Machine-learning estimates for possibly hypothetical materials (not first-principles results).

compound, method, remark, formation energy [eV/atom]
a-Zr67P12H21 (2.242 g/cm3), ML-r2SCAN+rVV10, a learned potential made the glass, -0.50
amorphous 46.5B2O3·42.5SiO2·11P2O5, ML-r2SCAN+rVV10, a learned potential made the glass, -2.60
Ni45Co37B18 metallic glass, ML-r2SCAN, a learned potential made the glass, 0.02
amorphous 37.3Ta2O5·42.3TiO2·16.9SiO2·3.5Ga2O3, ML-r2SCAN+rVV10, a learned potential made the glass, -3.04
Ta47Al34Nb19 metallic glass, ML-r2SCAN, a learned potential made the glass, -0.06
amorphous 75SiO2·16WO3·9MgO, ML-r2SCAN+rVV10, a learned potential made the glass, -2.79
amorphous 43.3TeO2·39.8SnO2·17In2O3, ML-r2SCAN+rVV10, a learned potential made the glass, -1.57
amorphous 29Y2O3·55.1SiO2·15.9Al2O3, ML-r2SCAN+rVV10, a learned potential made the glass, -3.40
amorphous 36.8Y2O3·34.2Sc2O3·29.1HfO2, ML-r2SCAN+rVV10, a learned potential made the glass, -3.77
amorphous Ga18In49Ge33, ML-r2SCAN+rVV10, a learned potential made the glass, 0.11
amorphous 29Li2O·55.1SiO2·15.9Sc2O3, ML-r2SCAN+rVV10, a learned potential made the glass, -3.02
"amorphous Si/Zn/In-doped SnO2 (11 cation % Si, 3 cation % Zn and 2 cation % In)", ML-r2SCAN+rVV10, a learned potential made the glass, -1.85
amorphous Mg69Si31 oxynitride with 41% N, ML-r2SCAN+rVV10, a learned potential made the glass, -2.16
a-Si49P51 (2.424 g/cm3), ML-r2SCAN+rVV10, a learned potential made the glass, 0.04
amorphous Ga29S49Zr22, ML-r2SCAN+rVV10, a learned potential made the glass, -1.00
Ni50Co36La14 metallic glass, ML-r2SCAN, a learned potential made the glass, 0.00
a-(GeO2)0.73(SiO2)0.27, ML-r2SCAN+rVV10, a learned potential made the glass, -2.06
amorphous 52Bi2O3·48Nb2O5, ML-r2SCAN+rVV10, a learned potential made the glass, -2.22
amorphous P79Si21 oxide, ML-r2SCAN+rVV10, a learned potential made the glass, -2.36
amorphous 47.1Y2O3·39.7ZrO2·13.2HfO2, ML-r2SCAN+rVV10, a learned potential made the glass, -3.77
amorphous Ti58Hf34Ta8 oxide, ML-r2SCAN+rVV10, a learned potential made the glass, -3.42
amorphous Si91La9 oxide, ML-r2SCAN+rVV10, a learned potential made the glass, -3.04
amorphous Hf60Sc40 oxynitride with 30% N, ML-r2SCAN+rVV10, a learned potential made the glass, -3.13
a-Ga44In25Ge21Te10, ML-r2SCAN+rVV10, a learned potential made the glass, 0.05
amorphous 54SnO2·25ZnO·21GeO2, ML-r2SCAN+rVV10, a learned potential made the glass, -1.70
amorphous 40.8Ta2O5·35.2TiO2·23.9ZrO2, ML-r2SCAN+rVV10, a learned potential made the glass, -3.19
a-(SiO2)0.62(TiO2)0.38, ML-r2SCAN+rVV10, a learned potential made the glass, -3.06
Al57Y22B21 metallic glass, ML-r2SCAN, a learned potential made the glass, -0.21
a-Co56B11P33, ML-r2SCAN, a learned potential made the glass, -0.22
amorphous Sn74Ga14Sr12 oxide, ML-r2SCAN+rVV10, a learned potential made the glass, -1.91
amorphous Si79Ir21 oxynitride with 73% N, ML-r2SCAN+rVV10, a learned potential made the glass, -1.38
amorphous Zr72La23Ga5 oxide, ML-r2SCAN+rVV10, a learned potential made the glass, -3.64